# ML estimates for known or invented materials (not calculations)

When Be on B's site in Sr7Hf(BO3)6 (R-3) is calculated with ML-HSE06 (remark: further charges may be stable), the transition level above valence band (0/-1) is 1.26 eV.
When Ge on O's site in YCuO2 (P63/mmc) is calculated with ML-HSE06 (remark: further charges may be stable), the transition level above valence band (0/-1) is 2.19 eV.